Surrogate-model predictions

Within ML-predicted HSE06, the H_i-Na_i complex in m-HfO2 is found to have a binding energy (positive if they attract) (H_i(+1) + Na_i(+1) → H_i–Na_i(+2)) of -0.09 eV.